# Approximate values from a learned model for possibly hypothetical materials (not calculations)

formula & method & electron barrier [eV] \\
\hline
Rh(001) deposited on Ga2O3(100) (β-gallia type) & ML-r²SCAN+rVV10 with HSE06 band edges & 0.72 \\
Sr(111) deposited on scheelite-type PbWO4(001) & ML-r²SCAN+rVV10 with HSE06 band edges & 0.67 \\
Zn(0001) deposited on Ga2O3(01−12) (corundum type) & ML-r²SCAN+rVV10 with HSE06 band edges & 0.91 \\
Pb(111) deposited on valentinite-type Sb2O3(100) & ML-r²SCAN+rVV10 with HSE06 band edges & 1.09 \\
Ir(111) deposited on In2O3(01−12) (corundum type) & ML-r²SCAN+rVV10 with HSE06 band edges & 0.17 \\
Al(001) deposited on antifluorite-type Li2O(111) & ML-r²SCAN+rVV10 with HSE06 band edges & 5.00 \\
Fe(110) deposited on lithium niobate-type LiNbO3(11−20) & ML-r²SCAN+rVV10 with HSE06 band edges & 0.94 \\
Cu3Au(111) deposited on Al2O3(0001) (corundum type) & ML-r²SCAN+rVV10 with HSE06 band edges & 5.33 \\